About these data: all values are estimated by a machine-learned model of the named method and are neither calculated nor measured. Some random noise has been added.

Within ML-predicted r2SCAN, the work of adhesion (energy per area to part the interface into relaxed surfaces, leaving the impurity where the energy is lower) for Au(111) deposited over 6.0 O atoms per square nanometre on KCl(001) (rock salt structure) (remark: not checked against measurements) comes to 0.2 J/m².
The ML-predicted HSE06 value of the binding energy (drop in energy from two distant neutral defects to one neutral pair) for one Ag atom in an interstitial position as a nearest neighbour of one Cu atom in an interstitial position in ZnS is 0.8 eV.
Entry for a defect pair in SiGe, ordered as zinc blende (the real alloy is random) with one Ag atom in place of a host Si atom next to the Na_Ge substitutional defect: ML-predicted HSE06 neutral-state binding energy = about 2.1 eV.
The ML-predicted r2SCAN+rVV10 relaxed work of separation for Ta-ended aluminium diboride-type TaB2(0001) coated with In(101), with 4.0e14 O atoms per square centimetre at the boundary (remark: this method has passed no lab check, and failed one on pairs that react) is 2.0 J/m2.
Checked the ML-predicted HSE06 neutral binding energy (referenced to the two isolated neutral defects, positive if pairing is favoured) for W at an interstitial site as a nearest neighbour of an extra Nb atom between lattice sites in germanium and got 1.71 eV.
Estimated minimum segregation energy (interface minus semiconductor interior, at the most favourable site) for an extra B atom between lattice sites at the interface between HfNi2Si2 (relaxed from COD 1539240) and Si(001) (remark: an idealized interface) (ML-predicted r2SCAN): -3.36 eV.
Note that the ML-predicted HSE06 neutral-state binding energy for the Te_O substitutional defect adjacent to C at an interstitial site in cuprite Cu2O is -0.20 eV.
If ML-predicted r2SCAN is used for Au(001) on rutile-type ZnF2(110) with Mg at a coverage of 0.33 ML between them (remark: not checked against measurements), the resulting relaxed adhesion energy (work per area to split the interface, minimized over which surface keeps the impurity) is about 0.8 J/m².
The ML-predicted HSE06 data give the association energy (energy released on pairing, with all species neutral) for a monovacancy in Ge (Fd-3m) after capturing an extra vanadium atom between lattice sites as about 3.3 eV.
The ML-predicted r2SCAN functional places the interface segregation energy (lowest-energy interface site minus semiconductor bulk site) for an interstitial W atom at the boundary between Si(001) and a film of WNi4 (relaxed from COD 1523560) (remark: an idealized interface) at -2.1 eV.
